Learned estimates of DFT results for possibly hypothetical materials (not calculations)

[ML-HSE06 + spin-orbit coupling] ZnxCd1−xS (x = 0.5625)/In0.4375Al0.3125Ga0.25As interface, pseudomorphic on GaAs0.375Sb0.625(001) (remark: this method failed a lab check): hole barrier from the first layer into the second = -1.08 eV
[ML-HSE06 + spin-orbit coupling] AlxGa1−xSb (x = 0.3125)/Cd0.125Mg0.875S0.25Te0.75 interface, pseudomorphic on InP(001) (remark: this method failed a lab check): hole barrier from the first layer into the second = 1.39 eV